Estimated by a model fitted to DFT

Calculations on a NbSi2 (10-10)/SrTl (110) junction with ML-estimated r2SCAN+rVV10 yield an ideal work of separation of 1.81 J/m2.
Calculations on a TmAu (100)/Mg2Sn (110) junction with ML-estimated r2SCAN+rVV10 (remark: this method failed a lab check: work of separation) yield an ideal work of separation of 1.88 J/m2.